Compound & Space group & System & Method & Remark & Result \\
\hline
interface of GaAs0.625Sb0.375 with Zn0.3125Cd0.625Mg0.0625S0.6875Se0.3125, (110) orientation, at the in-plane lattice constant of GaSb & - & - & ML-HSE06 + spin-orbit coupling & this method failed a lab check & band offset CBM(Zn0.3125Cd0.625Mg0.0625S0.6875Se0.3125) − CBM(GaAs0.625Sb0.375) 0.09 eV \\
Fr4SrCdPo4 & I222 & (010) surface & ML-r2SCAN+rVV10 & - & valence band maximum below the vacuum level 3.72 eV \\